Compound & Symmetry & Case & Functional & Remark & Result \\
\hline
monoclinic Al$_{4}$As$_{2}$Mg$_{2}$Si$_{4}$Sr$_{3}$ & C2/m & - & ML-r2SCAN & - & bulk elastic modulus 58 GPa \\
ScHf2TaCo4Sb4 & P-42m & (001) surface & ML-r²SCAN+rVV10 & - & ionization potential 3.3 eV \\
rhombohedral In$_{2}$NaSe$_{4}$Tl & R$\bar{3}$m & - & ML-r2SCAN & - & high-frequency dielectric constant 9 \\
a-SiO$_{2}$/(Ca,Zr)O$_{x}$/a-HfO$_{2}$ (Ca:Zr = 75:25 in the interlayer) & - & - & ML-r2SCAN & a learned potential made the glass; this method failed a lab check; the HfO2 is largely crystalline & V$_{t}$ shift -0.69 V \\
Pm$\bar{3}$m YZn(110) on Pn$\bar{3}$m Cu$_{2}$O(111) & - & - & ML-r²SCAN+rVV10 with HSE06 band edges & this method failed a lab check & φ$_{Bn}$ 0.6 eV \\
rhombohedral Al$_{3}$GaO$_{6}$(01$\bar{1}$2) surface & R32 & - & ML-r2SCAN & - & ionization potential 6.8 eV \\
tetragonal Ba$_{3}$FeO$_{7}$Sb & I4mm & - & ML-r²SCAN+U and HSE06 & - & high-frequency dielectric constant 4.1 \\
trigonal Cl$_{3}$In$_{2}$Tl(0001) surface & P$\bar{3}$m1 & - & ML-r²SCAN+rVV10 & - & surface energy γ 0.2 J m-2 \\
monoclinic O$_{11}$Sb$_{2}$Zr$_{4}$ & C2/c & Ge-for-Sb substitution (GeSb) & ML-r²SCAN with HSE06 band edges & further charges may be stable & (0/−1) acceptor level above the valence band 1.5 eV \\
trigonal In$_{2}$O$_{5}$SeSiSr & P312 & - & ML-r2SCAN & - & direction-averaged phonon thermal conductivity of the isotopically pure crystal at 300 K from the Boltzmann transport equation with r2SCAN 2.5 W/m·K \\
MoRh$_{3}$ contact on AlGaN$_{2}$(000$\bar{1}$) & - & - & ML-r2SCAN & - & interfacial energy per unit area (γ$_{int}$) 1.8 J m-2 \\
Y3Ni6Ti2 & P-3 & (01-11) surface & ML-RPBE & - & adsorption energy of CO calculated with the RPBE functional -2.1 eV \\
melt-quenched amorphous Sr$_{20}$Se$_{61}$S$_{19}$ & - & - & ML-r²SCAN+rVV10 & a learned potential made the glass & formation energy per atom -0.6 eV atom⁻¹ \\
RbKBa5Nb8O26 & P4/mmm & temperature: 300 & ML-r2SCAN & - & direction-averaged phonon thermal conductivity of the isotopically pure crystal at 300 K from the Boltzmann transport equation with r2SCAN 3 W/m·K \\
rhombohedral BaPtSn$_{2}$(0001) surface & R$\bar{3}$m & - & ML-r2SCAN & - & vacuum work function 1.7 eV \\
melt-quenched amorphous (ZrO$_{2}$)$_{0.59}$(WO$_{3}$)$_{0.41}$ & - & - & ML-r²SCAN+rVV10 & a learned potential made the glass & mass per unit volume 5.7 g/cm³ \\